Approximate values from a learned model

| formula | method | result |
|---|---|---|
| Al0.9375Ga0.0625As0.375Sb0.625/Ga0.3125In0.6875As interface on a (001) GaSb substrate | ML-HSE06 with spin–orbit coupling | estimated energy gap of Al0.9375Ga0.0625As0.375Sb0.625 1.3 eV |
| Al0.3125Ga0.6875As0.5P0.5/Ga0.8125Al0.1875As interface on a (001) GaAs0.9375Sb0.0625 substrate | ML-HSE06 with spin–orbit coupling | estimated energy gap of Al0.3125Ga0.6875As0.5P0.5 1.8 eV |
| In0.25Ga0.75As0.1875Sb0.8125/In0.625Ga0.375As on GaP(001) | ML-HSE06 with spin–orbit coupling | estimated energy gap of In0.25Ga0.75As0.1875Sb0.8125 0.26 eV |
| Si/Ge0.9375Si0.0625 interface on a (001) Si0.25Ge0.75 substrate | ML-HSE06 with spin–orbit coupling | estimated energy gap of Si 0.6 eV |
| Ga0.6875Al0.3125P/Al0.75In0.25P interface on a (001) GaAs substrate | ML-HSE06 with spin–orbit coupling | estimated energy gap of Al0.3125Ga0.6875P 1.7 eV |
| AlN/Mg0.125Cd0.1875Zn0.6875O interface on a (0001) ZnO substrate | ML-HSE06 with spin–orbit coupling | estimated energy gap of AlN 4.6 eV |
| GaAs/Al0.625Ga0.375As0.9375P0.0625 interface on a (110) Al0.9375Ga0.0625P substrate | ML-HSE06 with spin–orbit coupling | estimated energy gap of GaAs 1.2 eV |
| Al0.875Ga0.125As0.0625Sb0.9375/MgSe0.0625S0.9375 interface on a (001) In0.875Al0.125As substrate | ML-HSE06 with spin–orbit coupling | estimated energy gap of Al0.875Ga0.125As0.0625Sb0.9375 1.5 eV |